Machine-learning estimates, not calculations

| Compound | Functional | Remark | Ideal work of separation [J m-2] |
|---|---|---|---|
| I4/mcm Fe₂B (001)/P3₁21 GeO₂ (011̄1) interface | ML-r2SCAN+rVV10 | this method failed a lab check: work of separation | 2.3 |
| P2₁/m Pt₆Si₅ (001)/P2₁/c NdPO₄ (001) interface | ML-r2SCAN+rVV10 | this method failed a lab check: work of separation | 1.1 |
| Cmcm TaB (010)/F4̄3m CdTe (110) interface | ML-r2SCAN+rVV10 | this method failed a lab check: work of separation | 2.2 |
| C2/m NbSb2(001) on P42/mnm MoO2(100) | ML-r2SCAN+rVV10 | - | 2.4 |
| P6₃/mmc Ti₃Al (0001)/Pm3̄m LaCd (110) interface | ML-r2SCAN+rVV10 | - | 2.6 |
| P6/mmm BaAg₅ (112̄1)/Pbca ZnAs (100) interface | ML-r2SCAN+rVV10 | this method failed a lab check: work of separation | 1.3 |
| Fm-3m HfN(100) on R-3m Bi2GeTe4(0001) | ML-r2SCAN+rVV10 | this method failed a lab check: work of separation | 1.1 |
| Fm3̄m Pd (111)/R3̄m SmSI (0001) interface | ML-r2SCAN+rVV10 | this method failed a lab check: work of separation | 0.6 |
| Ce (111)/Ca-ended CaZrO₃ (010) | ML-r2SCAN+rVV10 | this method failed a lab check: a work of adhesion's change between two substrates | 1.4 |
| Cmcm ZrGe₂ (001)/Pm3̄m HoHg (100) interface | ML-r2SCAN+rVV10 | - | 2.6 |
| I4₁/amd Zr₉S₂ (001)/Fm3̄m CaSe (100) interface | ML-r2SCAN+rVV10 | this method failed a lab check: work of separation | 1.1 |
| R3m InSe (0001)/P3̄m1 CaO₂H₂ (0001) interface | ML-r2SCAN+rVV10 | - | 0.2 |
| I4/mcm W₅Si₃ (100)/Fd3̄m YNi₂ (100) interface | ML-r2SCAN+rVV10 | - | 3.3 |
| Pmmn RuB₂ (100)/Fm3̄m DyH₂ (111) interface | ML-r2SCAN+rVV10 | - | 2.6 |
| P4̄m2 CdZnTe₂ (100) [zincblende (110)]/Pca2₁ PtGeSe (010) interface | ML-r2SCAN+rVV10 | - | 0.6 |
| Sr(111) on SiO2(100) (rutile structure) | ML-r2SCAN+rVV10 | this method failed a lab check: a work of adhesion's change between two substrates | 0.9 |
| P6₃/m Ti₃Se₄ (101̄0)/4H SiC (112̄0) interface | ML-r2SCAN+rVV10 | this method failed a lab check: work of separation | 1.5 |
| Fm3̄m Ir (100)/C2/m NbTe₂ (201̄) interface | ML-r2SCAN+rVV10 | - | 2 |
| Fm3̄m Co₂FeAl (111)/R3̄m Pt₂Te₃ (0001) interface | ML-r2SCAN+rVV10 | - | 2.3 |
| F4̄3m NiMnSb (110)/Pbam PbZrO₃ (100) interface | ML-r2SCAN+rVV10 | this method failed a lab check: work of separation | 1.1 |
| P6̄2m CaP (101̄0)/I4/mmm Sr₂TiO₄ (001) interface | ML-r2SCAN+rVV10 | - | 0.9 |
| Im-3m Nb(111) on P-3m1 HfS2(0001) | ML-r2SCAN+rVV10 | this method failed a lab check: work of separation | 2 |
| Pm3̄m LuPd (110)/C2/m NbAs₂ (001) interface | ML-r2SCAN+rVV10 | - | 3.3 |
| Ba (110)/ScB₂ (101̄1) | ML-r2SCAN+rVV10 | this method has passed no lab check, and failed one on pairs that react | 1.5 |